Neural-network predictions for possibly hypothetical materials (not first-principles results):

crystal	symmetry	theory	hyperbolic bandwidth [eV]
AlAu2In4	P-1, No. 2	ML-r²SCAN	0.00
PbSbH	P21/m, No. 11	ML-r²SCAN+rVV10	0.00
BaCaRhGe2Si	Fmmm, No. 69	ML-r²SCAN	0.00
MnCo2Ni	P4/mmm, No. 123	ML-r²SCAN	0.00
RhAgPd	Pmmn, No. 59	ML-r²SCAN	0.00
Y4Mn3Cr3InSi15	P3m1, No. 156	ML-r²SCAN	0.00
Ti4ZrSb5	I4/m, No. 87	ML-r²SCAN+rVV10	0.00
LiCu6Au2	P4/mmm	ML-r²SCAN	0.00
BaRh5Sb2	Immm, No. 71	ML-r²SCAN	0.00
Ti2Au6Al	C2/m, No. 12	ML-r²SCAN	0.00
Y4Ni3Sn4Ge10Ir	R3m, No. 160	ML-r²SCAN	0.00
ThZr4GaSiSe9	C2/m, No. 12	ML-r²SCAN	0.13
Hf7Zr7NbVSi8	P4/mmm, No. 123	ML-r²SCAN	0.00
NbMoB	Cmcm, No. 63	ML-r²SCAN	0.00
Ba2TiCoSi2	P-4m2, No. 115	ML-r²SCAN	0.00
HgTe3	P4/mmm, No. 123	ML-r²SCAN+rVV10	0.00